At the ML-r2SCAN+rVV10 level, the Al-ended Ti2AlC(0001)/Mg(0001) interface (remark: this method failed a lab check) shows an interface separation energy of 1.66 J/m^2.

At the ML-r2SCAN+rVV10 level, the tetragonal zirconia-structured ZrO2(001)/Bi(0001) interface (remark: this method failed a lab check) shows an interface separation energy of 0.35 J/m^2.

At the ML-r2SCAN+rVV10 level, the Ta2O5(110)/CuPd(110) interface (remark: this method failed a lab check) shows an interface separation energy of 1.19 J/m^2.

According to ML-r2SCAN+rVV10, Ni(001) on Sr-ended SrVO3(001) (cubic perovskite structure) (remark: this method failed a lab check) has an interface separation energy of 1.36 J/m^2.

According to ML-r2SCAN+rVV10, the WC-ended W2C(110)/Ir(001) interface (remark: this method failed a lab check) has an interface separation energy of 5.40 J/m^2.

At the ML-r2SCAN+rVV10 level, the PbF2(111)/Bi(0001) interface (remark: this method failed a lab check) shows an interface separation energy of 0.27 J/m^2.

According to ML-r2SCAN+rVV10, the TiN(110)/Ca(111) interface (remark: this method failed a lab check) has an interface separation energy of 2.60 J/m^2.

At the ML-r2SCAN+rVV10 level, CuPd(110) on Pd2Si(11−21) (Fe2P structure) (remark: this method failed a lab check) shows an interface separation energy of 3.31 J/m^2.

At the ML-r2SCAN+rVV10 level, the zinc blende-structured BN(110)/Co(0001) interface (remark: this method failed a lab check) shows an interface separation energy of 2.01 J/m^2.

According to ML-r2SCAN+rVV10, the RuO2(110)/Zn(0001) interface (remark: this method failed a lab check) has an interface separation energy of 1.66 J/m^2.

At the ML-r2SCAN+rVV10 level, Tl(0001) on Nb2O5(110) (B-type pentoxide structure) (remark: this method failed a lab check) shows an interface separation energy of 0.59 J/m^2.

According to ML-r2SCAN+rVV10, the SrF2(111)/In(101) interface (remark: this method failed a lab check) has an interface separation energy of 0.31 J/m^2.

At the ML-r2SCAN+rVV10 level, the LiF(110)/Ta(110) interface (remark: this method failed a lab check) shows an interface separation energy of 0.75 J/m^2.

At the ML-r2SCAN+rVV10 level, the MgTiO3(0001)/Tl(0001) interface (remark: this method failed a lab check) shows an interface separation energy of 0.59 J/m^2.

At the ML-r2SCAN+rVV10 level, the NaF(001)/Na(110) interface (remark: this method failed a lab check) shows an interface separation energy of 0.20 J/m^2.

At the ML-r2SCAN+rVV10 level, the TiO2-ended BaTiO3(001)/Pd(111) interface (remark: this method failed a lab check) shows an interface separation energy of 1.50 J/m^2.